tetragonal Ca2NF (space group I4_1/amd, tetragonal), N_{F} by ML-hybrid DFT (HSE06) (remark: further charges may be stable) => donor level (1+/0) above Ev 0.26 eV
orthorhombic MgAl2SiP4 (space group Pmn2_1, orthorhombic), Gd_{Si} by ML-r²SCAN+rVV10 with HSE06 band edges (remark: further charges may be stable; 4f levels left out) => donor level (1+/0) above Ev 0.30 eV
cubic ZnRh2Se4 (space group Fd-3m, cubic), vanadium-on-Zn substitution by ML-r²SCAN with HSE06 band edges (remark: further charges may be stable) => donor level (1+/0) above Ev 0.78 eV
ScInS3 (space group Cmc21), Ni on Sc's site by ML-r²SCAN+rVV10 with HSE06 band edges (remark: further charges may be stable) => donor level (1+/0) above Ev 0.35 eV